W(100) [Pm-3n] on top of tetragonal Ca4As2O(001) / ML-r2SCAN+rVV10 with HSE06 band edges (remark: this method failed a lab check) / electron barrier 0.39 eV
ordered Ge0.1875Si0.8125 (P1, triclinic), N at the Ge position (NGe) / ML-DD-RSH-CAM (remark: further charges may be stable) / transition level above valence band (0/-1) 0.82 eV